Output of a DFT surrogate for possibly hypothetical materials (not first-principles results):

* Zr₃C₂Bi₂ [Aea2]: ML-r2SCAN meta-GGA states at Fermi level 0.315 per eV per atom
* orthorhombic CaSO₄(001) with a hexagonal Hf(0001) overlayer: ML-r2SCAN+rVV10 with HSE06 band edges (remark: this method failed a lab check) hole barrier 5.62 eV
* Ca₂Mg₃Fe₃Ni₄ [Immm]: ML-r2SCAN meta-GGA interband ε2 (3 eV) 10.5
* Ba₂MgBi₂ [Cmc2₁], vanadium at the Mg position, at the allowed chemical potentials that minimize its formation energy: ML-r2SCAN+rVV10 with HSE06 band edges (remark: further charges may be stable) formation energy with Fermi level at valence band top (charge +1) 0.85 eV
* Mg₂NiSi₆ [Immm]: ML-r2SCAN meta-GGA elastic constant (C11) 150 GPa
* Mg₂Au₈Sn [I4/mmm]: ML-r2SCAN meta-GGA hydrostatic bulk modulus 115 GPa
* Hf4TiS2O8 [P21/c]: ML-r2SCAN meta-GGA Young's modulus 213 GPa
* NbVRh [Imma]: ML-r2SCAN meta-GGA colour CIELAB (L*) 82.9